Estimated by a model fitted to DFT

Task: estimate the ML-r2SCAN+rVV10 result for LaMg (100)/RuB2 (001).
Answer: work of separation 3.19 J/m²

Q: What does ML-r2SCAN+rVV10 give for YIr2 (110)/Nb3Sn (110)?
A: The work of separation is 6.59 J/m².

Q: What does ML-r2SCAN+rVV10 give for P4/nmm ZrSiSe(001) on R3m InSe(0001) (remark: this method failed a lab check: work of separation)?
A: The work of separation is 0.25 J/m².

Task: estimate the ML-r2SCAN+rVV10 result for Ag(001) on Sr-ended SrVO3(001) (cubic perovskite structure) (remark: this method has passed no lab check, and failed one on pairs that react).
Answer: work of separation 0.86 J/m²